Task: estimate the ML-r2SCAN+rVV10 result for Pd(111)/rhenium trioxide-structured ReO₃(110) (remark: this method failed a lab check).
Answer: work of separation W_sep 0.7 J/m^2

Q: What does ML-r2SCAN+rVV10 give for Cu(001)/rock salt-structured TiC(001) (remark: this method failed a lab check)?
A: The work of separation W_sep is 2.6 J/m^2.

Task: estimate the ML-r2SCAN+rVV10 result for Cu₃Au(111)/C-terminated antiperovskite-structured Ti₃AlC(111) (remark: this method failed a lab check).
Answer: work of separation W_sep 3.3 J/m^2

Task: estimate the ML-r2SCAN+rVV10 result for Ce(111)/La-terminated X1 oxyorthosilicate-structured La₂SiO₅(010) (remark: this method failed a lab check).
Answer: work of separation W_sep 1.3 J/m^2

Task: estimate the ML-r2SCAN+rVV10 result for Tl(0001)/C-terminated ζ-Fe2N-structured W₂C(110) (remark: this method failed a lab check).
Answer: work of separation W_sep 1.4 J/m^2

Q: What does ML-r2SCAN+rVV10 give for Cd(0001) on ZrO2(001) (baddeleyite structure) (remark: this method failed a lab check)?
A: The work of separation W_sep is 0.6 J/m^2.

Task: estimate the ML-r2SCAN+rVV10 result for Bi(0001)/ZrO₂(001) (tetragonal zirconia type) (remark: this method failed a lab check).
Answer: work of separation W_sep 0.4 J/m^2

Q: What does ML-r2SCAN+rVV10 give for TiN(001) on MoB2(01−12) (rhombohedral MoB2 structure) (remark: this method failed a lab check)?
A: The work of separation W_sep is 2.3 J/m^2.

Q: What does ML-r2SCAN+rVV10 give for Ta(110)/ζ-Fe2N-structured Mo₂C(110) (remark: this method failed a lab check)?
A: The work of separation W_sep is 4.9 J/m^2.

Task: estimate the ML-r2SCAN+rVV10 result for K(110)/C49-structured ZrSi₂(001) (remark: this method failed a lab check).
Answer: work of separation W_sep 0.9 J/m^2

Q: What does ML-r2SCAN+rVV10 give for Au(001)/Ti-terminated Mn5Si3-structured Ti₅Si₃(0001) (remark: this method failed a lab check)?
A: The work of separation W_sep is 3.5 J/m^2.

Task: estimate the ML-r2SCAN+rVV10 result for CuPd(110) on Ti-ended Ti5Si3(10−11) (Mn5Si3 structure) (remark: this method failed a lab check).
Answer: work of separation W_sep 4.0 J/m^2